Approximate values: calculated results with some random noise added.

We consider the indium dopant replacing silicon at site 2 of plane 1, next to 1 Ti, 2 Ge and 2 Si atoms, at the interface between Si0.5Ge0.5 and amorphous Ti0.33(Si,Ge)0.67 (sample 2), for which the approximate r2SCAN (VASP, relaxed) ΔΦ_Bn is about 0.10 eV.
Question: For a S–H defect pair (S_{O}–H_{i}) in monoclinic hafnium(IV) oxide (remark: a level of S_O–H_i may be missing), what is the charge-state transition level (+/3+) referenced to the VBM in approximate hybrid DFT (HSE06)? Answer: 1.9 eV.
For a Lu–Si defect pair (Lu_{Hf}–Si_{Hf}) in m-hafnium(IV) oxide, the binding energy E_b (positive if bound) for neutral pair from neutral constituents at the approximate hybrid DFT (HSE06) level of theory is 1.1 eV.
Entry for V_{Al}-mediated Hf_{Al} diffusion in corundum aluminum(III) oxide (charge state -2): approximate DFT (r2SCAN) max. E_TS over solute jumps = about 2.11 eV.
For reference, the approximate hybrid DFT (HSE06) binding energy E_b (positive if bound) for Fermi energy at the valence band edge for a N–Zn defect pair (N_{O}–Zn_{Cu}) in red copper oxide (Cu2O) (Pn-3m) is 0.4 eV.
The value we adopt for the approximate hybrid DFT (HSE06) migration energy (E_m) for three-dimensional transport of interstitial H (H_{i}) diffusion in zinc monoselenide (ZnSe) (charge state -1) is 0.87 eV.
The predicted charge-state transition level (0/+) referenced to the VBM for F at an interstitial site in indium gallium zinc oxide (InGaZnO4) (P2/m, chemically ordered alloy) (remark: F_i(+1) can rearrange into a lower defect; F_i can rearrange into a lower defect), using approximate PBE0, is 0.7 eV.
At the approximate r2SCAN+rVV10 with HSE06 band edges level, the conduction band offset E_c(Sb2Te2Se) − E_c(MoS2) for Sb2Te2Se on MoS2 is about -0.68 eV.
If you need the migration energy (E_m) for three-dimensional transport for N migration by the interstitial mechanism in MgO (Fm-3m, rock-salt, charge -1), approximate hybrid DFT (HSE06) gives about 1.7 eV.
With exchange and correlation described by approximate hybrid DFT (HSE06), the binding energy E_b (positive if bound) for neutral pair from neutral constituents for Be on Si's site next to vanadium (V, which isn't a vacancy) on Si's site in 4H-SiC (P63mc) is about 1.24 eV.
Next is Be_Si at the GaP/Si(001) heterointerface (1.69 x 10^14 cm^-2), where approximate hybrid DFT (HSE06) puts the energy of segregation from the silicon interior to the interface at about -1.16 eV.
Modelling the junction between In0.5Al0.4375Ga0.0625As and InP, pseudomorphic on InP(001) with approximate HSE06 + SOC, one finds that the conduction band offset E_c(InP) − E_c(In0.5Al0.4375Ga0.0625As) is 0.02 eV.
The approximate hybrid DFT (HSE06) functional places the binding energy E_b (positive if bound) for Fermi energy at mid-gap for a Zn–Zr defect pair (Zn_{In}–Zr_{In}) in c-diindium trioxide at 0.82 eV.
With the approximate hybrid DFT (HSE06) functional, the binding energy E_b (positive if bound) for F_{O}^+ + V_{O}^2+ ⇌ (F_{O}–V_{O})^3+ for a F–vacancy defect pair (F_{O}–V_{O}) in tetragonal rutile tin(IV) oxide works out to -0.5 eV.
